Estimates for ideal, clean interfaces

Bi₂MgO₆ (100)/LiOH (001) | surrogate r²SCAN+rVV10 | ideal work of separation 0.34 J/m2
PdAs₂ (111)/WN (0001) | surrogate r²SCAN+rVV10 | ideal work of separation 3.67 J/m2
P63/mmc Tc(0001) on Fm-3m HfN(100) | surrogate r²SCAN+rVV10 | ideal work of separation 3.59 J/m2
TiS₃ (001)/KBr (100) | surrogate r²SCAN+rVV10 | ideal work of separation 0.25 J/m2
Pm-3m HoRh(110) on Pm-3m SrHg(111) | surrogate r²SCAN+rVV10 | ideal work of separation 1.79 J/m2
I-42d CaGeN2(001) on Fm-3m SrTe(100) | surrogate r²SCAN+rVV10 | ideal work of separation 0.76 J/m2
Pm-3m BaSnO3(110) on P4/nmm AcOCl(001) | surrogate r²SCAN+rVV10 | ideal work of separation 1.25 J/m2
PtCoO₂ (11−20)–Nb (110) interface | surrogate r²SCAN+rVV10 (remark: this method has passed no lab check, and failed one on pairs that react) | ideal work of separation 4.14 J/m2
C2/m Nb6C5(110) on F-43m CdTe(110) | surrogate r²SCAN+rVV10 (remark: this method failed a lab check: work of separation) | ideal work of separation 1.52 J/m2
Fm-3m Co2MnSn(110) on I4/mmm SrGa4(101) | surrogate r²SCAN+rVV10 | ideal work of separation 2.54 J/m2
Fm-3m TbAs(100) on Fm-3m LaSb(100) | surrogate r²SCAN+rVV10 | ideal work of separation 0.94 J/m2
Ru (10-11)/Nb₅N₆ (10-10) | surrogate r²SCAN+rVV10 | ideal work of separation 4.68 J/m2
TiAlN₂ (001) [rock salt (100)]/Co₂FeSi (100) | surrogate r²SCAN+rVV10 | ideal work of separation 4.67 J/m2
HoMg (100)/Ti₃O (10-11) | surrogate r²SCAN+rVV10 | ideal work of separation 2.91 J/m2
I41/amd WB(001) on P21/c Co2Al9(001) | surrogate r²SCAN+rVV10 | ideal work of separation 4.13 J/m2
C54-type TiSi₂ (010)–Ag (111) interface | surrogate r²SCAN+rVV10 (remark: this method has passed no lab check, and failed one on pairs that react) | ideal work of separation 2.13 J/m2